Hf3Co5B2 (P4/mbm), (111) surface; ML-DFT-r2SCAN; work function: 3.91 eV
RbSbSe6 (Pca21), (010) surface, from the bulk band edges; ML-r2SCAN+rVV10; ionization potential: 5.13 eV
amorphous Mo78B22 oxynitride with 82% N; ML-r2SCAN+rVV10 (remark: a learned potential made the glass); Young's modulus: 148 GPa
TiIr/AlGaN2(10-10) Schottky junction; ML-r2SCAN with HSE06 band edges (remark: this method failed a lab check); electron barrier: 1.54 eV
Sb3Y on amorphous Al2O3; ML-DFT-r2SCAN (remark: a learned potential made the glass); unrelaxed work of separation: 1.00 J/m²
TaYBa2O6 (Fm-3m), (1 1 0) face; ML-DFT-r2SCAN; surface energy: 1.38 J/m²
Ti2SrBa2GeO9 (P21/m); ML-r2SCAN+U+rVV10; energy of formation: -3.17 eV per atom
Zn3Te2S (P21), lithium replacing tellurium (Li_Te), in the growth that favours it most; ML-r2SCAN+rVV10 with HSE06 band edges (remark: further charges may be stable); formation energy with Fermi level in mid gap: 2.03 eV
ErCo2Si2 (I4/mmm); ML-DFT-r2SCAN; shear modulus: 111 GPa
SnCuScS4 (P3m1), at 300 K; ML-DFT-r2SCAN; isotopically pure lattice thermal conductivity: 5.3 W/(m K)
fcc Ni, sulfur dissolved at low concentration; ML-DFT-r2SCAN; heat of solution from its element: 0.42 eV
K3GdB2O6 (C2/m); ML-DFT-r2SCAN; energy of formation: -2.66 eV per atom
Ti2Mn6In3Tc (Fm-3m); ML-DFT-r2SCAN; resistivity at 300 K: 57 μΩ cm
Cu3Ta3Mg3O11 (P3m1); ML-DFT-r2SCAN; shear modulus: 58 GPa
MgSO4 (Cmcm), lithium replacing magnesium (Li_Mg); ML-DFT-HSE06 (remark: further charges may be stable); transition level above valence band (0/-1): 0.72 eV
beta-Ti2Se, V_Se migration, path: the easiest; ML-r2SCAN on a learned potential's paths; migration barrier: 1.85 eV